| compound | symmetry | system | theory | remark | result |
|---|---|---|---|---|---|
| Sc₆NiSb₂ | P-62m | - | ML-DFT-r2SCAN | - | shear modulus 45.1 GPa |
| a-Tm₀.₇Al₀.₃O₀.₉₁N₀.₃₉/InGaAs₂ heterojunction | - | - | ML-r²SCAN with hybrid band edges | a learned potential made the glass; this method failed a lab check; 4f levels left out | conduction band discontinuity (Tm₀.₇Al₀.₃O₀.₉₁N₀.₃₉ relative to InGaAs₂) 2.33 eV |
| TlSc/a-HfSiO₄ interface | - | - | ML-DFT-r2SCAN | a learned potential made the glass | work of separation W_sep without relaxation 1.73 J/m2 |
| Zr₆OV₂(010) slab | Pnnm | - | ML-DFT-r2SCAN | - | vacuum work function 3.36 eV |
| Fe(110)/SiC(110) (zinc blende structure) interface | - | - | ML-r²SCAN+rVV10 with HSE06 band edges | - | n-type SBH 0.49 eV |
| amorphous 78.6HfO₂–15.6Sc₂O₃–5.8GeO₂ (mol%) | - | - | ML-r²SCAN with HSE06's shift | a learned potential made the glass; this method failed a lab check | estimated Tauc band gap 5.42 eV |
| Ba₃GeS(001) slab | Pnma | from the bulk band edges | ML-DFT-HSE06 | - | valence band maximum below the vacuum level 1.92 eV |
| Hf₄AlC₂ | F-43m | - | ML-DFT-r2SCAN | - | estimated band gap Eg 0.00 eV |